Learned estimates of DFT results for possibly hypothetical materials

* CsYb(GaH4)4 (space group C2/c): ML-hybrid DFT (HSE06) ε_inf 2.73
* Y2Mg9InAg6 intermetallic (space group R-3m): ML-DFT (r2SCAN) estimated E_gap 0.00 eV
* Zr2Ir3 (space group Immm): ML-DFT (r2SCAN) unscreened plasma frequency 4.65 eV
* Ba6NiPt2 intermetallic (space group C2/m): ML-r²SCAN+rVV10 enthalpy of formation -0.41 eV atom⁻¹
* amorphous Te0.44Sb0.23Ge0.2Se0.13: ML-r²SCAN+rVV10 (remark: a learned potential made the glass) mass density ρm 5.54 g cm⁻³
* NpHF (space group I-4m2): ML-DFT (r2SCAN) estimated E_gap 0.00 eV
* V4W3Ni intermetallic (space group C2/m): ML-DFT (r2SCAN) K0 247 GPa
* Ti21Ni6Mo6Pd10Ru9 (space group P42/mmc), (112)-oriented surface: ML-DFT (r2SCAN) γ_surf 2.43 J m-2
* Al4SbAs3 (space group P-43m), V on Al's site: ML-r²SCAN+rVV10 with HSE06 band edges (remark: further charges may be stable) charge-state transition level (1−/0) referenced to the VBM 1.41 eV
* WSi2(110)/monolayer MoSi2N4 contact: ML-r²SCAN+rVV10 unrelaxed work of separation W_sep 0.39 J m-2
* Rh(100)/monolayer WSSe (Se side down) contact: ML-r²SCAN+rVV10 with HSE06 band edges (remark: this method failed a lab check) n-type Schottky barrier height 1.11 eV
* In0.3125Ga0.6875As0.6875P0.3125–In0.25Ga0.75As0.25P0.75 heterointerface, (001) orientation, at the in-plane lattice constant of InP: ML-HSE06 with spin–orbit coupling (remark: this method failed a lab check) valence band offset (In0.3125Ga0.6875As0.6875P0.3125 relative to In0.25Ga0.75As0.25P0.75) 0.07 eV
* Rh(001) on Al-ended Ti3AlC2(0001) (312 MAX structure): ML-r²SCAN+rVV10 (remark: this method failed a lab check) work of separation 5.33 J m-2
* Nb28Ga3Fe5Pt2W2 (space group Cmmm): ML-DFT (r2SCAN) G-modulus 78 GPa
* ZrFO (space group P-4m2), (106)-oriented surface: ML-DFT (r2SCAN) γ_surf 0.91 J m-2
* β-Al0.25In0.5Ga1.25O3/β-Al0.25Ga1.75O3 on β-Ga2O3(001): an ML model of a dielectric-dependent hybrid with spin–orbit coupling (remark: this method failed a lab check) valence band offset (β-Al0.25In0.5Ga1.25O3 relative to β-Al0.25Ga1.75O3) 0.18 eV
* lutetium silicide (Lu5Si4) (space group Pnma), (100)-oriented surface: ML-DFT (r2SCAN) γ_surf 1.36 J m-2
* CoSnTeO6 (space group P-31c), at T = 300 K: ML-r²SCAN+U κ_lat without phonon-isotope scattering 9.3 W m-1 K-1
* Y5Si3/Cd2SeTe(110) Schottky junction: ML-r²SCAN with HSE06 band edges (remark: this method failed a lab check) n-type Schottky barrier height -0.35 eV
* strontium palladium silicide (Sr2Pd12Si7) (space group P-6), (21-30)-oriented surface: ML-DFT (r2SCAN) workfunction 3.88 eV
* amorphous Al0.83Hf0.15Ti0.02Ox: ML-DFT (r2SCAN) (remark: a learned potential made the glass) static dielectric constant ε0 10.5
* CaYAlSiO6 (space group Pc): ML-hybrid DFT (HSE06) ε_inf 3.57
* MgGa2GeO6 (space group Imma): ML-DFT (r2SCAN) hole effective mass 2.68 m₀
* silver gold aluminum telluride (AgAuAl2Te4) (space group I-4): ML-r²SCAN+rVV10 G-modulus 17.8 GPa
* tetragonal Zr9S2(110) on an α-Ge3N4(10-10) substrate: ML-r²SCAN+rVV10 with HSE06 band edges (remark: this method failed a lab check) n-type Schottky barrier height 1.16 eV
* BaSn2S3 (space group C2/c): ML-GW (G0W0@r²SCAN) estimated E_gap 1.96 eV
* amorphous Ge16Si19Sb8Te41S16: an ML model of a learned potential ρ_mass 4.21 g cm⁻³
* Nb2MoO6(SO4)2 (space group R-3): ML-hybrid DFT (HSE06) ε_inf 3.99
* TiMn2Al3 intermetallic (space group P4/mmm): ML-DFT (r2SCAN) unscreened plasma frequency 3.51 eV
* HfRh2Ir2Ni2Al (space group R3m): ML-r²SCAN+rVV10 G-modulus 99 GPa
* indium aluminum nitride (InAlN2) (space group Pmc21), nitrogen diffusion via vacancies, ion charge: -3, path: the easiest: ML-r²SCAN on a learned potential's paths diffusion barrier 2.07 eV
* K4Pd2BrCl7F4 (space group Fmm2): ML-r²SCAN+rVV10 estimated E_gap 0.98 eV